La2MoGa3 (space group Immm), neutral Ga vacancy, Ga-rich / ML-DFT-r2SCAN / energy of formation: 1.8 eV